At the ML-r2SCAN level, cubic RhFeMnSi in F-43m, No. 216 shows a plasma frequency of 2.95 eV.
According to ML-r2SCAN, orthorhombic AlSn3Nb12 in Pmmm, No. 47 has a plasma frequency of 3.15 eV.
According to ML-r2SCAN, orthorhombic Hf3CN2 in Immm, No. 71 has a plasma frequency of 7.18 eV.
According to ML-r2SCAN, tetragonal Rh9CoFe2 in P4/mmm, No. 123 has a plasma frequency of 4.70 eV.